Machine-learning estimates, not calculations

| compound | theory | remark | work of separation [J/m²] |
|---|---|---|---|
| hexagonal molybdenum diselenide (0001) with a tetragonal dititanium nitride (111) overlayer | surrogate r2SCAN+rVV10 | this method failed a lab check: work of separation | 1.48 |
| Pm-3m NiAl(111) on P4/mmm TaRu(101) | surrogate r2SCAN+rVV10 | - | 4.13 |